| Compound | Symmetry | Case | Theory | Remark | Result |
|---|---|---|---|---|---|
| SrBi4PdRu6 | Pmmm | - | ML-r²SCAN | - | formation enthalpy 0.1 eV per atom |
| GaTi₈Zr₆N₁₈ | Fm-3m | - | ML-r²SCAN | - | predicted energy band gap 0.0 eV |
| interface of In₀.₇₅Al₀.₁₈₇₅Ga₀.₀₆₂₅As with MgS grown on GaSb(001) | - | - | ML-HSE06 + SOC | this method failed a lab check | valence band offset of In₀.₇₅Al₀.₁₈₇₅Ga₀.₀₆₂₅As with respect to MgS 2.0 eV |
| C10H8Br2CdCl2S2 | P21/c | - | ML-r2SCAN+rVV10 | - | m_h* 5 m₀ |
| YHfCo3C4 | R-3m | - | ML-r²SCAN | - | elastic shear modulus 119 GPa |
| interface of Ba₀.₅Pb₀.₅ZrO₃ with PbZrO₃ grown on KTaO₃(001) | - | - | an ML model of a dielectric-dependent hybrid + SOC | this method failed a lab check | conduction band offset of PbZrO₃ with respect to Ba₀.₅Pb₀.₅ZrO₃ -0.7 eV |
| a-Hf₂₂.₇Ta₅.₂Ge₄.₅O₆₇.₅ | - | - | ML-r2SCAN with HSE06's shift | a learned potential made the glass; this method failed a lab check | predicted optical gap E_opt from Tauc extrapolation 5.1 eV |
| Ga₂Al₄Y₆Ge₃C | Cmmm | - | ML-r²SCAN | - | plasma energy 2.6 eV |
| MnTlLiO₄ | P6₃ | - | ML-r²SCAN | - | CBM effective mass 1.0 m₀ |
| β-AlIn0.25Ga0.75O3/β-Al0.75In0.5Ga0.75O3 on β-Al1.5In0.5O3(−201) | - | - | an ML model of a dielectric-dependent hybrid + SOC | this method failed a lab check | conduction band offset of β-Al₀.₇₅In₀.₅Ga₀.₇₅O₃ with respect to β-AlIn₀.₂₅Ga₀.₇₅O₃ -0.4 eV |
| Fe₃Te₈ | R-3 | (0001) surface plane | ML-RPBE | - | energy of hydrogen adsorption with the revised Perdew–Burke–Ernzerhof (RPBE) functional 0.2 eV |
| AuW₃Sc₃CN₆ | Pm | (10-2) surface plane | an ML model of the study of adsorption in HSE06 (starting from r2SCAN's structures) | - | HSE06 adsorption energy of CO -2.0 eV |
| In₄CdTa₂O₁₁ | Cmce | migration of the O vacancy, ion charge: -2, path: the easiest | ML-r2SCAN on a learned potential's paths | - | E_m 0.9 eV |
| crystalline Hf₃AlN₄ on ZrO₂, interfacial oxygen 4.5 nm⁻² | - | - | ML-r²SCAN | a learned potential made the glass | unrelaxed W_sep 5.5 J m-2 |
| Cu₂Ge | P6₃/mmc | - | ML-r²SCAN | - | formation enthalpy 0.1 eV per atom |
| orthorhombic NiGe(101) on top of cubic GaAs(111)B | - | - | ML-r2SCAN+rVV10 | this method failed a lab check | work of separation 1.9 J m-2 |